At the ML-r2SCAN+rVV10 with HSE06 band edges level, R-3m Al4C3(0001) on R-3m Ca2Pt3O8(0001), fit 2 shows a VBO (Al4C3 − Ca2Pt3O8) of 1.16 eV.